These calculated values have been blurred a little, so none is exact

bixbyite Y2O3, Hf on the Y site beside Hf on the Y site | approximate HSE06 | pair binding energy at total charge 0 -0.04 eV
litharge-type SnO, 0 state of interstitial Ge atoms | approximate HSE06 | hopping barrier for long-range diffusion (within the (0 0 1) plane) 0.84 eV
diamond, B in place of one C atom paired with a H_i interstitial | approximate HSE06 | binding energy (positive if they attract) (B_C(-1) + H_i(0) → B_C–H_i(-1)) -0.13 eV
zinc-blende InP, complex of the O-on-P substitution and substitutional Zn on the In site at nearest-neighbour separation | approximate HSE06 | binding energy for O_P(+1) + Zn_In(-1) → O_P–Zn_In(0) 0.88 eV